the CaTiO3(001) (Pnma)/Zn3Mo2O9(001) (P2_1/m) interface was studied in ML-r²SCAN+rVV10 (remark: this method failed a lab check), where its separation work equals 1.18 J/m².
Within ML-r²SCAN, BaInO in Pmma is found to have an estimated band gap of 0.00 eV.
Within ML-r²SCAN, SbTe2MoH12O17 in P1 (300 K) is found to have a lattice thermal conductivity κl in the absence of isotopic disorder of 2.37 W/mK.
SnCl4·2H2O in Pbcn was studied in ML-r²SCAN+rVV10, where its heat of formation equals -1.15 eV atom⁻¹.
Within ML-r²SCAN+rVV10, monolayer phosphorene on PdTe2 is found to have a Wad (unrelaxed) of 0.33 J/m².
Within ML-r²SCAN+rVV10, a-Se-Zr-La (30 at.% Zr and 11 at.% La, balance Se) (remark: a learned potential made the glass) is found to have a volumetric mass density of 5.69 g/cm^3.
Within ML-HSE, a sulfur antisite on the boron site in BaB2S4 in P2_1/c (remark: further charges may be stable) is found to have a (0/+) charge transition level above the VBM of 0.94 eV.
Ra4P2O in I4/mmm was studied in ML-DD-r²SCANH, where its estimated band gap equals 1.39 eV.
NaOF3 in Imm2 was studied in ML-r²SCAN+U+rVV10, where its estimated band gap equals 1.98 eV.
Sc9Al2GaTe8S4 in Pmm2 was studied in ML-r²SCAN+rVV10, where its heat of formation equals -1.47 eV atom⁻¹.
An isolated Cu impurity in elemental chromium in Im-3m was studied in ML-r²SCAN, where its heat of solution with respect to the pure elemental solute equals 0.90 eV.
Within ML-r²SCAN, Zr5Ge2 in C2/c is found to have an estimated band gap of 0.00 eV.
Within ML-HSE, oxygen substituting for antimony in trirubidium antimonide in P6_3/mmc (remark: further charges may be stable) is found to have a (0/+) charge transition level above the VBM of 0.61 eV.
monolayer SnSe2 in contact with Mo(110) was studied in ML-r²SCAN+rVV10 with HSE06 band edges (remark: this method failed a lab check), where its n-type Schottky barrier equals 0.49 eV.
Within ML-r²SCAN+rVV10 with HSE06 band edges, MgPd(100) (Pm-3m)/SiO2(110) (I-42d) (remark: this method failed a lab check) is found to have an n-type Schottky barrier of 2.45 eV.
Al migration by the vacancy mechanism in AlGaO3 in Pnma (charge: 3, path: the easiest) was studied in ML-r²SCAN on a learned potential's paths, where its migration energy equals 2.28 eV.